A fitted model's guesses for real and hypothetical materials.

Formula & Theory & Remark & Work of adhesion (capped at twice the metal surface energy) [J m-2] \\
\hline
copper(111)/titanium disilicide (001) (C54 structure) interface & ML-r2SCAN+rVV10 & this method failed a lab check & 3.21 \\
Tl(0001) on MoSi-ended Mo3Si(001) (A15 structure) & ML-r2SCAN+rVV10 & this method failed a lab check & 0.93 \\
molybdenum(110)/O-terminated PdCoO$_{2}$(0001) (delafossite type) interface & ML-r2SCAN+rVV10 & this method failed a lab check & 4.66 \\
platinum(111)/TaN-terminated tantalum nitride (11$\bar{2}$1) (ε-TaN structure) interface & ML-r2SCAN+rVV10 & this method failed a lab check & 4.03 \\
Ag(001) on ZnGa2O4(001) (spinel structure) & ML-r2SCAN+rVV10 & this method failed a lab check & 1.03 \\
Cu3Au(111) on ZnAl2O4(001) (spinel structure) & ML-r2SCAN+rVV10 & this method failed a lab check & 0.83 \\
lithium(110)/strontium hafnate (001) (orthorhombic perovskite type) interface & ML-r2SCAN+rVV10 & this method failed a lab check & 1.12 \\
palladium(111)/lanthanum gallate (010) (orthorhombic perovskite type) interface & ML-r2SCAN+rVV10 & this method failed a lab check & 1.96 \\